Estimates for ideal, clean interfaces

ML-predicted r2SCAN+rVV10 predicts that Co<sub>2</sub>FeAl(111) [Fm-3m] on top of PtAl(111) [P2<sub>1</sub>3] has an ideal work of separation (W<sub>sep</sub>) of 4.67 J m⁻².
ML-predicted r2SCAN+rVV10 predicts that Ag(100) [Fm-3m] on top of MoP(0001) [P-6m2] has an ideal work of separation (W<sub>sep</sub>) of 3.12 J m⁻².
ML-predicted r2SCAN+rVV10 gives Nb<sub>3</sub>Au(110) [Pm-3n] on top of NbB(001) [Cmcm] an ideal work of separation (W<sub>sep</sub>) of 4.79 J m⁻².
ML-predicted r2SCAN+rVV10 gives TaP(103) [I4<sub>1</sub>md] on top of CuAl<sub>2</sub>(211) [I4/mcm] an ideal work of separation (W<sub>sep</sub>) of 2.13 J m⁻².
ML-predicted r2SCAN+rVV10 gives Rh(001) in contact with B-terminated MgB<sub>2</sub>(10−14) (aluminium diboride structure) (remark: this method has passed no lab check, and failed one on pairs that react) a separation work of 4.39 J m⁻².
ML-predicted r2SCAN+rVV10 gives Pd<sub>2</sub>Si(0001) [P-62m] on top of TiSi<sub>2</sub>(001) [Fddd] an ideal work of separation (W<sub>sep</sub>) of 3.2 J m⁻².
ML-predicted r2SCAN+rVV10 predicts that SrGa<sub>4</sub>(101) [I4/mmm] on top of Ta<sub>2</sub>Si(101) [I4/mcm] has an ideal work of separation (W<sub>sep</sub>) of 2.81 J m⁻².
ML-predicted r2SCAN+rVV10 predicts that CoPt(101) [P4/mmm] on top of CuInSe<sub>2</sub>(101) [I-42d] (remark: this method failed a lab check: work of separation) has an ideal work of separation (W<sub>sep</sub>) of 1.7 J m⁻².
ML-predicted r2SCAN+rVV10 gives P42/mnm RuO2(101) on P6/mmm ScB2(11-20) an ideal work of separation (W<sub>sep</sub>) of 4.26 J m⁻².
ML-predicted r2SCAN+rVV10 gives Cu(100) [Fm-3m] on top of Nb<sub>3</sub>Ge(110) [Pm-3n] an ideal work of separation (W<sub>sep</sub>) of 3.94 J m⁻².
ML-predicted r2SCAN+rVV10 gives Cu<sub>2</sub>CdGeTe<sub>4</sub>(001) [I-42m] on top of K<sub>2</sub>S(111) [Fm-3m] an ideal work of separation (W<sub>sep</sub>) of 0.44 J m⁻².
ML-predicted r2SCAN+rVV10 gives CoSi(100) [P2<sub>1</sub>3] on top of Zn(0001) [P6<sub>3</sub>/mmc] an ideal work of separation (W<sub>sep</sub>) of 2.23 J m⁻².